Estimated by a model fitted to DFT

- monoclinic HfO2 in P21/c, F substituting for O paired with an extra, interstitial Cu atom: estimated HSE06 (remark: shallow levels aren't counted) energy of the 0/-2 transition above the valence band top 5.37 eV
- sapphire (Al2O3), complex of an Y_Al substitution and zirconium in place of one aluminum atom: estimated HSE06 (remark: shallow levels aren't counted) 0/-1 charge-state transition energy above the VBM 6.99 eV